crystal & space group & system & method & remark & result \\
\hline
CdS$_{0.0625}$Te$_{0.9375}$/Zn$_{0.0625}$Cd$_{0.9375}$Te heterojunction, (001) orientation, at the in-plane lattice constant of Cd$_{0.125}$Mg$_{0.875}$Te & - & - & ML-HSE06 + SOC & this method failed a lab check & hole barrier from the first layer into the second 0.0 eV \\
CuZr$_{2}$N$_{3}$ & Pnma, no. 62 & Cu_N + N_Cu antisite pair, charge: 0 & ML-DFT-r2SCAN & - & energy to exchange two nearby atoms 4.8 eV \\
TlBa$_{2}$Nb$_{3}$O$_{10}$ & Amm2, no. 38 & (100) facet & ML-DFT-r2SCAN & - & surface energy 0.5 J/m² \\
Ba2CaI6 & P21/c & - & ML-DFT-HSE06 & - & estimated band gap 4.6 eV \\